Output of a DFT surrogate for possibly hypothetical materials.

ML-r²SCAN, quasi-harmonic to first order run on LaNbGe (P6₃mc) finished: average linear CTE at room temperature (r2SCAN) = 8.8 ppm/K
ML-r2SCAN run on YAg₈Al₄ (I4/m) finished: mean linear CTE at room temperature = 16.9 ppm/K
ML-r2SCAN run on SrPd₄Sb₁₂ (Im3̄) finished: mean linear CTE at room temperature = 12.8 ppm/K
ML-r²SCAN+U run on U₂O₂Te (I4mm) finished: mean linear CTE at room temperature = 10.8 ppm/K
ML-r²SCAN, quasi-harmonic to first order run on LuCuBi5Pd2 (Amm2) finished: average linear CTE at room temperature (r2SCAN) = 15.3 ppm/K
ML-r²SCAN, quasi-harmonic to first order run on NaSr₃Y₃Si₆O₂₀ (Ama2) finished: average linear CTE at room temperature (r2SCAN) = 6.5 ppm/K
ML-r²SCAN, quasi-harmonic to first order run on Li₃YBi₂ (P3̄m1) finished: average linear CTE at room temperature (r2SCAN) = 21.5 ppm/K
ML-r²SCAN, quasi-harmonic to first order run on Rb₂HPO₃ (Pnma) finished: average linear CTE at room temperature (r2SCAN) = 26.5 ppm/K
ML-r²SCAN, quasi-harmonic to first order run on CrCo₂B₄ (Immm) finished: average linear CTE at room temperature (r2SCAN) = 7.0 ppm/K
ML-r²SCAN+U run on GdWO₃ (Pnma) finished: mean linear CTE at room temperature = 6.9 ppm/K
ML-r²SCAN, quasi-harmonic to first order run on Tb₅Al₄ (P6₃/mcm) finished: average linear CTE at room temperature (r2SCAN) = 12.5 ppm/K
ML-r²SCAN, quasi-harmonic to first order run on Ca₃Bi₂O₆ (Pmc2₁) finished: average linear CTE at room temperature (r2SCAN) = 10.6 ppm/K
ML-r2SCAN run on Pa₇Ti₂Ir₃O₂₄ (P4̄3m) finished: mean linear CTE at room temperature = 7.2 ppm/K
ML-r²SCAN, quasi-harmonic to first order run on Mg₂PbAs (Cmmm) finished: average linear CTE at room temperature (r2SCAN) = 18.4 ppm/K
ML-r2SCAN run on PbVO3Cl (Pnma) finished: mean linear CTE at room temperature = 17.1 ppm/K
ML-r2SCAN run on Y3CuSi2 (Pnma) finished: mean linear CTE at room temperature = 10.5 ppm/K
ML-r²SCAN, quasi-harmonic to first order run on PbSn₃O₄ (P6̄2c) finished: average linear CTE at room temperature (r2SCAN) = 15.4 ppm/K
ML-r2SCAN run on Y₄GaTe₃N₃ (P6₃mc) finished: mean linear CTE at room temperature = 9.0 ppm/K
ML-r2SCAN run on PtGe (Pnma) finished: mean linear CTE at room temperature = 11.6 ppm/K
ML-r²SCAN+rVV10 run on CsCuHg₆W₈S₁₇ (Cc) finished: mean linear CTE at room temperature = 10.7 ppm/K
ML-r²SCAN+rVV10, quasi-harmonic to first order run on Ra₃Ta₄Pt₃Se₈S₈ (P4₂/mnm) finished: average linear CTE at room temperature (r2SCAN) = 9.1 ppm/K
ML-r²SCAN+rVV10, quasi-harmonic to first order run on Hf6BeV2GaGeTe12 (I4/m) finished: average linear CTE at room temperature (r2SCAN) = 12.1 ppm/K
ML-r²SCAN, quasi-harmonic to first order run on Ag2InGaSeS3 (P3) finished: average linear CTE at room temperature (r2SCAN) = 5.9 ppm/K
ML-r²SCAN, quasi-harmonic to first order run on CaB₂C₁₄ (Cmmm) finished: average linear CTE at room temperature (r2SCAN) = 3.7 ppm/K